ML estimates for real and hypothetical materials (not first-principles results)

1. Ca6Ga5P (Pm): ML-r2SCAN meta-GGA resistivity–mean free path product along the best axis 20.3 ×10⁻¹⁶ Ω m²